Machine-learning estimates.

ML-r2SCAN meta-GGA run on Ca1 Ni2 Sn2 in P4/nmm, tetragonal finished: resistivity times mean free path = 13 ×10⁻¹⁶ Ω m²